# Output of a DFT surrogate for known or invented materials (not simulated directly)

With ML-DFT-r2SCAN, we obtain for tetragonal Na3Cd2F7 (I4/mmm, #139) an estimated smallest direct gap of 4.68 eV.
Calculations on tetragonal Rb2PuBr5Cl (I4mm, #107) with ML-r²SCAN+rVV10 yield an estimated smallest direct gap of 1.02 eV.
With ML-vdW-DF3-opt2, we obtain for MgBe2Al3Ga3Te12 (Imma) an estimated smallest direct gap of 0.31 eV.
Calculations on Ti2Cl5Ag (Amm2) with ML-r²SCAN+U+rVV10 yield an estimated smallest direct gap of 1.23 eV.
With ML-r²SCAN+rVV10, we obtain for orthorhombic ZrVSeS3 (Cmc21, #36) an estimated smallest direct gap of 0.42 eV.
With ML-DFT-HSE06, we obtain for Na3HoH6Se4SO21 (P-1) (remark: 4f levels left out) an estimated smallest direct gap of 6.12 eV.
With ML-DFT-HSE06, we obtain for Cs3LaAc2O6 (C2/m) an estimated smallest direct gap of 3.86 eV.
Calculations on monoclinic Ca2HfThV4O16 (P21/c, #14) with ML-DFT-r2SCAN yield an estimated smallest direct gap of 3.52 eV.
Calculations on monoclinic Rb2YVSe4 (P2/m, #10) with ML-r²SCAN+rVV10 yield an estimated smallest direct gap of 0.52 eV.
With ML-r²SCAN+rVV10, we obtain for triclinic KPaH2Cl8 (P-1, #2) an estimated smallest direct gap of 2.88 eV.
Calculations on rhombohedral Mg2TeS (R3m, #160) with ML-r²SCAN+rVV10 yield an estimated smallest direct gap of 2.04 eV.
With ML-r²SCAN+rVV10, we obtain for Tl2LaNpSe4 (P2/m) an estimated smallest direct gap of 1.24 eV.